Estimates for ideal, clean interfaces

cubic SnF3 (100)/cubic PbS (100) interface | surrogate r²SCAN+rVV10 | interface separation energy: 0.25 J m⁻²